Neural-network predictions for real and hypothetical materials

Cu3NiO6 in R-3
functional: ML-r2SCAN+U
bulk modulus K: 188 GPa

aluminum containing dissolved oxygen at 500 kelvin
functional: ML-r2SCAN
grain boundary segregation free energy: -0.3 eV

Mg₂₂.₄Si₁₈.₄O₅₉.₂ glass
functional: ML-r2SCAN
remark: a learned potential made the glass
energy of formation per atom: -2.9 eV atom⁻¹

Ga1 O3 Y3 in P2₁/m, (001) facet
functional: ML-PBEsol
WF: 3.0 eV

SiTeSe glass (atomic ratio Si:Te:Se = 40:7:53)
functional: an ML model of a learned potential
mass density: 3.2 g/cm³

As1 Na1 S2 in P4̄2₁m
functional: ML-HSE06
estimated energy band gap: 2.4 eV

Hf₅Ga₃/AlN(101̄0) Schottky contact
functional: ML-r2SCAN
interface energy per unit area: 1.8 J m⁻²

Te₂₄.₆Ta₃.₄La₃Bi₂.₇O₆₆.₃ glass
functional: ML-r2SCAN+rVV10
remark: a learned potential made the glass
ΔE_form: -1.6 eV atom⁻¹